Machine-learning estimates, not calculations

* Ba(110) on V2C(111) (ζ-Fe2N structure): ML-estimated r2SCAN+rVV10 (remark: this method has passed no lab check, and failed one on pairs that react) work of separation 1.8 J/m²
* P4/mmm TiAl(101) on Fm-3m NiSi2(111): ML-estimated r2SCAN+rVV10 work of separation 2.9 J/m²
* orthorhombic Ir3Si4 (100) on top of hexagonal Si3N4 (10-10): ML-estimated r2SCAN+rVV10 (remark: this method failed a lab check: work of separation) work of separation 2.8 J/m²
* cubic CoGa (111) on top of rhombohedral CdCl2 (0001): ML-estimated r2SCAN+rVV10 (remark: this method failed a lab check: work of separation) work of separation 0.9 J/m²
* monoclinic HfTe3 (001) on top of cubic YPd3 (111): ML-estimated r2SCAN+rVV10 work of separation 1.5 J/m²
* cubic ZrRu (110) on top of hexagonal Nb2AlC (10-10): ML-estimated r2SCAN+rVV10 work of separation 3.3 J/m²
* orthorhombic YSi (010) on top of cubic RbGeI3 (110): ML-estimated r2SCAN+rVV10 (remark: this method failed a lab check: work of separation) work of separation 1.3 J/m²
* cubic Ir (110) on top of cubic Laves phase PrPt2 (110): ML-estimated r2SCAN+rVV10 work of separation 4.8 J/m²
* orthorhombic Ca3SiO (100) on top of cubic ScPdSb (110): ML-estimated r2SCAN+rVV10 work of separation 1.6 J/m²
* hexagonal SrAg5 (0001) on top of cubic MgAl2O4 (111): ML-estimated r2SCAN+rVV10 (remark: this method failed a lab check: work of separation) work of separation 2.3 J/m²
* β-Mo2N (001) on top of defect chalcopyrite ZnIn2Te4 (100): ML-estimated r2SCAN+rVV10 (remark: this method failed a lab check: work of separation) work of separation 1.7 J/m²
* Cu3Au (111) on top of MoB (110): ML-estimated r2SCAN+rVV10 (remark: this method has passed no lab check, and failed one on pairs that react) work of separation 3 J/m²
* P63/mmc Be(0001) on Fd-3m Mg2GeO4(110): ML-estimated r2SCAN+rVV10 (remark: this method failed a lab check: work of separation) work of separation 1.8 J/m²
* tetragonal Hf3Si2 (100) on top of rhombohedral BiFeO3 (11-20): ML-estimated r2SCAN+rVV10 (remark: this method failed a lab check: work of separation) work of separation 3.7 J/m²
* hcp Lu (10-10) on top of tetragonal MgF2 (101): ML-estimated r2SCAN+rVV10 (remark: this method failed a lab check: work of separation) work of separation 1 J/m²
* orthorhombic ScGe (111) on top of stannite Ag2ZnSnS4 (103): ML-estimated r2SCAN+rVV10 (remark: this method failed a lab check: work of separation) work of separation 1.6 J/m²
* I4/mmm TiAl3(101) on Fm-3m NaCl(100): ML-estimated r2SCAN+rVV10 (remark: this method failed a lab check: work of separation) work of separation 0.3 J/m²
* orthorhombic Rb2PtS2 (001) on top of cubic SrF2 (111): ML-estimated r2SCAN+rVV10 work of separation 0.3 J/m²
* orthorhombic MoP2 (111) on top of chalcopyrite AgGaTe2 (101): ML-estimated r2SCAN+rVV10 (remark: this method failed a lab check: work of separation) work of separation 0.9 J/m²
* P4/nmm CuMnAs(001) on Fm-3m SrS(100): ML-estimated r2SCAN+rVV10 (remark: this method failed a lab check: work of separation) work of separation 1 J/m²
* orthorhombic YSi (010) on top of fcc Co (100): ML-estimated r2SCAN+rVV10 work of separation 2.3 J/m²
* Ag (001) on top of Ti-terminated Ti5Si3 (10−11): ML-estimated r2SCAN+rVV10 (remark: this method has passed no lab check, and failed one on pairs that react) work of separation 2.7 J/m²
* Pm-3n V3Sb(110) on Pm-3m ScAl3(100): ML-estimated r2SCAN+rVV10 work of separation 4.2 J/m²
* α-Th (111) on top of tetragonal TaAs (101): ML-estimated r2SCAN+rVV10 work of separation 3 J/m²
* α-Ta (100) on top of orthorhombic VB (010): ML-estimated r2SCAN+rVV10 work of separation 5 J/m²
* Fd-3m LaNi2(100) on R-3m BaGeF6(01-12): ML-estimated r2SCAN+rVV10 (remark: this method failed a lab check: work of separation) work of separation 1 J/m²
* Ag (111) on top of MoC (10−11): ML-estimated r2SCAN+rVV10 (remark: this method has passed no lab check, and failed one on pairs that react) work of separation 2.4 J/m²
* cubic Fe (111) on top of orthorhombic PtGe2 (110): ML-estimated r2SCAN+rVV10 work of separation 3.2 J/m²
* tetragonal WSi2 (001) on top of cubic Ca (110): ML-estimated r2SCAN+rVV10 work of separation 2.6 J/m²
* tetragonal CoPt (001) on top of D03 LaMg3 (100): ML-estimated r2SCAN+rVV10 work of separation 3.4 J/m²
* Os (0001) on top of La2O3 (0001): ML-estimated r2SCAN+rVV10 (remark: this method failed a lab check: a work of adhesion's change between two substrates) work of separation 1.2 J/m²
* zircon-type TbPO4 (100) on top of rhombohedral KYS2 (0001): ML-estimated r2SCAN+rVV10 work of separation 0.3 J/m²